# Neural-network predictions for known or invented materials (not calculations)

We ran ML-r2SCAN+rVV10 with HSE06 band edges on the cubic Cu(110)/tetragonal CaHBr(001) interface (remark: this method failed a lab check) and found that its Schottky barrier height for electrons is 1.2 eV.
We ran ML-DFT (PBEsol) on Co24Ni7Pt (space group P-3m1) and found that its incompressibility is 240 GPa.